Q: What does ML-r²SCAN give for TlCd2AuS4 (space group I4/m)?
A: The CBM effective mass is 0.38 m₀.

Task: estimate the ML-r2SCAN+rVV10 result for Rb4HgP2S8 (space group P-1).
Answer: CBM effective mass 1.44 m₀

Q: What does ML-r2SCAN+rVV10 give for Ba3Se2S (space group No. 15)?
A: The CBM effective mass is 0.44 m₀.

Task: estimate the ML-r2SCAN+U result for Na2PbNi(NO2)6 (space group No. 202).
Answer: CBM effective mass 4.6 m₀